Estimated by a model fitted to DFT

According to estimated r²SCAN+rVV10, a hexagonal NbN(10-10)/FeRh(110) junction has a separation work of 3.23 J/m^2.

At the estimated r²SCAN+rVV10 level, a CaCd2Sb2(0001)/Ge(100) junction shows a separation work of 1 J/m^2.

At the estimated r²SCAN+rVV10 level, a bcc W(111)/LaCu2(0001) junction shows a separation work of 4.76 J/m^2.

According to estimated r²SCAN+rVV10, a Pa(110)/Sr(10-10) junction has a separation work of 1.63 J/m^2.

According to estimated r²SCAN+rVV10, a Zr3AlN(001)/VN(100) junction has a separation work of 2.71 J/m^2.

At the estimated r²SCAN+rVV10 level, Cmcm ScGe(001) on P4/mbm Hf3Ge2(111) shows a separation work of 2.81 J/m^2.

According to estimated r²SCAN+rVV10, Pnma Ir3Si4(100) on Pnnm PtGe2(110) has a separation work of 2.1 J/m^2.

At the estimated r²SCAN+rVV10 level, a CuAlTe2(110)/Rh2S3(001) junction shows a separation work of 1.2 J/m^2.

According to estimated r²SCAN+rVV10, a ZrIr3(100)/YPtSb(110) junction (remark: this method failed a lab check: work of separation) has a separation work of 3.43 J/m^2.

According to estimated r²SCAN+rVV10, an Ir(111)/Cu2SnTe3(101) junction has a separation work of 2.52 J/m^2.

At the estimated r²SCAN+rVV10 level, a ZnAl2O4(100)/CaS(100) junction shows a separation work of 1.51 J/m^2.

According to estimated r²SCAN+rVV10, a MoP(0001)/BaSe(100) junction (remark: this method failed a lab check: work of separation) has a separation work of 1.5 J/m^2.

According to estimated r²SCAN+rVV10, P42/mnm IrO2(101) on P42/mnm RuO2(101) has a separation work of 4.35 J/m^2.

At the estimated r²SCAN+rVV10 level, a LiGa(100)/NaI(110) junction (remark: this method failed a lab check: work of separation) shows a separation work of 0.37 J/m^2.

According to estimated r²SCAN+rVV10, a NdMg2(110)/TiN(100) junction has a separation work of 1.61 J/m^2.

At the estimated r²SCAN+rVV10 level, a PrH2(111)/Ta2Si(211) junction shows a separation work of 2.27 J/m^2.